Estimated by a model fitted to DFT

Compound & Method & Remark & Work of separation (WoS) [J m⁻²] \\
\hline
P-6m2 MoP(10-11) on I4/mmm Y2BiO2(101) & estimated r²SCAN+rVV10 & - & 1.73 \\
Fe2B(101)/Ta2Si(211) stack & estimated r²SCAN+rVV10 & - & 4.38 \\
Fd-3m Si(110) on P-43m Cu3VS4(110) & estimated r²SCAN+rVV10 & - & 1.31 \\
InP(111)B/MgO2H2(0001) stack & estimated r²SCAN+rVV10 & - & 0.61 \\
Si2N2O(110)/SiO2(110) (I-42d) stack & estimated r²SCAN+rVV10 & - & 4.12 \\
HoMg(100)/Ca(110) stack & estimated r²SCAN+rVV10 & - & 1.42 \\
Pb(100)/Li2PdO2(001) stack & estimated r²SCAN+rVV10 & this method failed a lab check: work of separation & 0.41 \\
NbB2(10-11)/ilmenite-type CaSnO3(01-12) stack & estimated r²SCAN+rVV10 & this method failed a lab check: work of separation & 1.34 \\
ThIr5(10-10)/Pt2Ge3(001) stack & estimated r²SCAN+rVV10 & - & 3.19 \\
Pm-3m PdCu3(110) on Pm-3m TiIr3(100) & estimated r²SCAN+rVV10 & - & 4.52 \\
Ti2InN(10-10)/HfPdSn(110) stack & estimated r²SCAN+rVV10 & this method failed a lab check: work of separation & 1.78 \\
MgTe(10-10)/Mg2Ge(111) stack & estimated r²SCAN+rVV10 & - & 0.82 \\